C9H10BrNO4S (P-1) was studied in ML-r2SCAN+rVV10, where its predicted change in band gap per unit volumetric strain equals 1.16 eV.

Within ML-r2SCAN+rVV10, a neutral missing Ga atom in monoclinic Ga3Se2S (C2/m, No. 12) is found to have a vacancy-induced change in total magnetic moment of 0.009 μ_B.

rhombohedral TeP7 (R3, No. 146) was studied in ML-DFT-HSE06, where its volume per atom equals 24.5 Å^3/atom.

tetragonal ScZrPd (P4mm, No. 99) was studied in ML-DFT-r2SCAN, where its interband contribution to ε2 at 2 eV equals 20.6.

Within ML-DFT-r2SCAN, Nb2CoZn3 (C2/c) is found to have an avg. Im ε_inter for λ from 800 to 2500 nm of 43.5.

a cubic RhSi (100) contact on rhombohedral CaSnF6 (01-12) was studied in ML-r2SCAN+rVV10 with HSE06 band edges (remark: this method failed a lab check), where its hole injection barrier equals 6.89 eV.

triclinic MnAl2Te3O (P1, No. 1) was studied in ML-r2SCAN+rVV10 and PBEsol+U, where its intensity of the strongest infrared line equals 868 km/mol.

Within ML-DFT-r2SCAN, tetragonal Mg4InCu3 (P4/mmm, No. 123) is found to have a mean sound velocity vm of 2.78 km/s.